Formula	Space group	Case	Functional	Work function Φ [eV]
InY	Pnma	(101) surface	ML-r2SCAN	3.5
Sc4VN5	#87	(310) facet	ML-r2SCAN	2.7
Ti6BBi2	P-62m	(10-10) surface	ML-r2SCAN	4.0
MgZrIn6	#123	(001) facet	ML-r2SCAN	4.0
ScMoO2	#62	(100) facet	ML-r2SCAN+rVV10	3.6
Sc3WNi5	#193	(11-22) facet	ML-r2SCAN	3.8
Rb6PdIr2	#71	(107) facet	ML-r2SCAN	1.9
ordered Ba2.5Sr0.5Ga2	#12	(401) facet	ML-r2SCAN	2.3